ML-r2SCAN predicts that AlGaN<sub>2</sub>(000-1) with a WIr overlayer has a specific interfacial energy of 2.4 J/m².
ML-r2SCAN predicts that Si(111) with a VPd<sub>3</sub> overlayer has a specific interfacial energy of -1.0 J/m².
ML-r2SCAN predicts that Zr5Si3 on CdZnTe2(110) has a specific interfacial energy of 0.6 J/m².
ML-r2SCAN predicts that Eu on Ga2AsSb(001) has a specific interfacial energy of -3.2 J/m².